Estimated by a model fitted to DFT

Q: What does ML-predicted HSE06 hybrid DFT give for a lithium–carbon defect pair (Li$_{\mathrm{Hf}}$–C$_{\mathrm{Hf}}$) in hafnium(IV) oxide (space group Pca2$_{1}$, orthorhombic)?
A: The binding energy of the complex for (C$_{\mathrm{Hf}}$–Li$_{\mathrm{Hf}}$)$^{7-}$ from C$_{\mathrm{Hf}}^{4-}$ + Li$_{\mathrm{Hf}}^{3-}$ (positive = bound) is -1.09 eV.

Q: What does ML-predicted HSE06 hybrid DFT give for a lithium–indium defect pair (Li$_{\mathrm{i}}$–In$_{\mathrm{Ge}}$) in rutile germanium(IV) oxide (space group P4$_{2}$/mnm, tetragonal)?
A: The binding energy of the complex for (In$_{\mathrm{Ge}}$–Li$_{\mathrm{i}}$)$^{0}$ from In$_{\mathrm{Ge}}^{-}$ + Li$_{\mathrm{i}}^{+}$ (positive = bound) is 0.47 eV.

Q: What does ML-estimated r2SCAN meta-GGA give for diffusion of interstitial tantalum in carborundum (space group P6$_{3}$mc, hexagonal) (4H, q = -1)?
A: The migration barrier is 2.16 eV.

Q: What does ML-HSE06 hybrid DFT give for a fluorine–zinc defect pair (F$_{\mathrm{i}}$–Zn$_{\mathrm{Si}}$) in quartz (silicon(IV) oxide) (space group P3$_{2}$21, trigonal) (remark: shallow levels aren't counted)?
A: The (3−/2−) charge transition level above the VBM is 4.24 eV.